formula	symmetry	system	theory	result
Ir	Im-3m	dilute Sc solute	ML-r2SCAN meta-GGA	ΔH_sol (elemental solute reference) -2.56 eV
Co2CaO4	P2/m	-	ML-r2SCAN+rVV10	estimated energy gap 1.43 eV